Estimates for ideal, clean interfaces

1. cubic LaPd3(100)/TiSi2(010) [Cmcm] interface: ML-estimated r²SCAN+rVV10 work of separation 3.7 J/m²
2. hexagonal Sm(0001)/monoclinic SrAl4O7(100) interface: ML-estimated r²SCAN+rVV10 (remark: this method failed a lab check: work of separation) work of separation 1.27 J/m²